Learned estimates of DFT results for possibly hypothetical materials (not simulated directly):

[ML-r2SCAN+rVV10] P-4m2 Si3Ge(210) [diamond structure (310)] on P42/mnm TiO2(101) (remark: this method failed a lab check): work of separation = 1.4 J/m²
[ML-r²SCAN] Pd12SnO20 in I23: mean linear thermal expansion at 300 K = 7 ppm/K
[ML-r²SCAN] orthorhombic LaCo2Au in Pmma: formation energy = -0.3 eV/atom
[ML-r2SCAN+rVV10] tetragonal Cu3GaS4 in I-42m: estimated band gap = 0.0 eV